# A fitted model's guesses for materials that may not exist (not simulated directly)

## BaGaGeH (10-10) [P3m1, no. 156]
ML-r2SCAN+rVV10 results
valence band maximum below the vacuum level: 3.40 eV

## ordered Ga0.25Al0.75Sb (110) [Pmn21, no. 31], from the bulk band edges
ML-hybrid DFT (HSE06) results
valence band maximum below the vacuum level: 4.96 eV

## C4H14MoN8O6 (121) [P-1, no. 2], from the bulk band edges
ML-hybrid DFT (HSE06) results
valence band maximum below the vacuum level: 7.42 eV

## Al2TiO5 [Amm2, no. 38]
ML-DFT (r2SCAN) results
bulk modulus B_0: 204 GPa